Estimates for ideal, clean interfaces

| formula | functional | remark | ideal work of separation (W_sep) [J/m2] |
|---|---|---|---|
| P63/mmc Mg(10-11) on Im-3m Na(100) | ML-predicted r2SCAN+rVV10 | - | 0.71 |
| Cd(0001) deposited on SiO2(001) (P41212) | ML-predicted r2SCAN+rVV10 | this method failed a lab check: work of separation | 0.78 |
| ZrB2(10-11) deposited on TlBiTe2(10-14) | ML-predicted r2SCAN+rVV10 | this method failed a lab check: work of separation | 1.51 |
| C2221 BaNb2O6(001) on C2/m AlNbO4(001) | ML-predicted r2SCAN+rVV10 | - | 0.68 |
| SrPd5(0001) deposited on BaCl2(001) | ML-predicted r2SCAN+rVV10 | this method failed a lab check: work of separation | 0.77 |
| PtAl(111) deposited on Ru(0001) | ML-predicted r2SCAN+rVV10 | - | 3.89 |
| RhSi(110) deposited on AlTaO4(010) | ML-predicted r2SCAN+rVV10 | this method failed a lab check: work of separation | 1.12 |
| P4/mmm NbIr(100) on Pnma BaCu2Se2(001) | ML-predicted r2SCAN+rVV10 | this method failed a lab check: work of separation | 3.27 |